Formula & Space group & Case & Method & Migration energy barrier [eV] \\
\hline
Ag$_{2}$TeSe & P1, No. 1 & Se$_{i}$ diffusion, path: the easiest & ML-r2SCAN+rVV10 on a learned potential's paths & 0.40 \\
ZrTaCr & Imma & Cr migration by the interstitial mechanism, path: the easiest & ML-r2SCAN on a learned potential's paths & 0.41 \\
HfZr3O8 & I-42m & O migration by the vacancy mechanism, charge: -2, path: the easiest & ML-r2SCAN on a learned potential's paths & 0.42 \\
Ta$_{4}$N$_{5}$ & I4/m, No. 87 & vacancy-mediated nitrogen self-diffusion, path: the easiest & ML-r2SCAN on a learned potential's paths & 3.40 \\
Ru$_{3}$Sr$_{2}$O$_{10}$ & C2/m, No. 12 & vacancy-mediated strontium self-diffusion, ion charge: 2, path: the easiest & ML-r2SCAN on a learned potential's paths & 1.34 \\
Sn$_{2}$Ca$_{5}$As$_{6}$ & Pbam, No. 55 & vacancy-mediated calcium self-diffusion, ion charge: 2, path: the easiest & ML-r2SCAN+rVV10 on a learned potential's paths & 0.58 \\
SnMgCu$_{2}$Te$_{4}$ & I-42m, No. 121 & vacancy-mediated copper self-diffusion, ion charge: 1, path: the easiest & ML-HSE06 on a learned potential's paths & 0.91 \\
SnV$_{3}$ & P4$_{2}$/n, No. 86 & interstitial vanadium diffusion, path: the easiest & ML-r2SCAN on a learned potential's paths & 0.44 \\
B1 magnesium telluride & - & vacancy-mediated magnesium self-diffusion, ion charge: 3, path: the easiest & ML-r2SCAN on a learned potential's paths & 0.89 \\
YAu$_{7}$ & Fm-3m, No. 225 & Au$_{i}$ diffusion, path: the easiest & ML-r2SCAN on a learned potential's paths & 0.09 \\
NaBe2(BO3)La2 & C2 & Na migration by the vacancy mechanism, charge: 1, path: the easiest & ML-r2SCAN on a learned potential's paths & 0.61 \\
ScInO$_{3}$ & P6$_{3}$/mmc, No. 194 & vacancy-mediated oxygen self-diffusion, ion charge: -2, path: the easiest & ML-r2SCAN on a learned potential's paths & 1.02 \\
AlGaAs$_{2}$ & P-4m2, No. 115 & Al$_{i}$ diffusion, ion charge: 3, path: the easiest & ML-r2SCAN on a learned potential's paths & 1.00 \\
Hf$_{2}$CaO$_{4}$ & Cmcm, No. 63 & O$_{i}$ diffusion, ion charge: -2, path: the easiest & ML-HSE06 on a learned potential's paths & 0.81 \\
TiLa$_{4}$Si$_{3}$O$_{12}$ & P2$_{1}$/c, No. 14 & vacancy-mediated oxygen self-diffusion, ion charge: -2, path: the easiest & ML-r2SCAN+U on a learned potential's paths & 1.11 \\
InBa$_{2}$TiPt & Amm2, No. 38 & vacancy-mediated barium self-diffusion, path: the easiest & ML-r2SCAN on a learned potential's paths & 0.49 \\
Te$_{2}$Pb$_{6}$Br$_{9}$Cl$_{3}$O$_{2}$ & P6$_{3}$mc, No. 186 & Pb$_{i}$ diffusion, ion charge: 2, path: the easiest & ML-r2SCAN+rVV10 on a learned potential's paths & 0.80 \\
Gd$_{2}$BaO$_{4}$ & Pnma, No. 62 & vacancy-mediated oxygen self-diffusion, ion charge: -2, path: the easiest & ML-r2SCAN on a learned potential's paths & 0.55 \\
RhTa$_{2}$Te$_{6}$ & C2/m, No. 12 & Rh$_{i}$ diffusion, path: the easiest & ML-r2SCAN on a learned potential's paths & 0.88 \\
Zr$_{2}$Y$_{2}$N$_{3}$ & C2/m, No. 12 & N$_{i}$ diffusion, path: the easiest & ML-r2SCAN on a learned potential's paths & 1.23 \\
GaLaP$_{2}$ & P-4m2, No. 115 & vacancy-mediated lanthanum self-diffusion, ion charge: 3, path: the easiest & ML-HSE06 on a learned potential's paths & 1.38 \\
MoCa$_{3}$P$_{4}$ & Pmn2$_{1}$, No. 31 & vacancy-mediated calcium self-diffusion, ion charge: 2, path: the easiest & ML-r2SCAN on a learned potential's paths & 0.73 \\
Rb2Li2TeSe & P4mm & Rb migration by the vacancy mechanism, charge: 2, path: the easiest & ML-HSE06 on a learned potential's paths & 0.41 \\
Ra3Cr2O6 & I4/mmm & O migration by the vacancy mechanism, charge: -2, path: the easiest & ML-r2SCAN on a learned potential's paths & 0.91 \\